Surrogate-model predictions for materials that may not exist

Within ML-HSE06, NaBaSnON [R3m] is found to have an estimated smallest direct gap of 2.5 eV. Within ML-r2SCAN+U, Ta2H2IrO6 [P1, No. 1] is found to have an estimated smallest direct gap of 1.3 eV. Mn3ZnGe6C2I16 [C2/m, No. 12] was studied in ML-HSE06, where its estimated smallest direct gap equals 2.3 eV. LuCuOS [P4/nmm, No. 129] was studied in ML-r2SCAN, where its estimated smallest direct gap equals 1.8 eV. CrKO3 [Cc] was studied in ML-r2SCAN+U, where its estimated smallest direct gap equals 1.4 eV. Er2As3P3O18 [P-1, No. 2] was studied in ML-GW (G0W0@r2SCAN) (remark: 4f levels left out), where its estimated smallest direct gap equals 7.5 eV. Within ML-r2SCAN+U, the lithium uranium oxide Li2UO3 [Cmmm, No. 65] is found to have an estimated smallest direct gap of 1.3 eV. SbMoAsIrO10 [P-1, No. 2] was studied in ML-GW (G0W0@r2SCAN), where its estimated smallest direct gap equals 1.4 eV.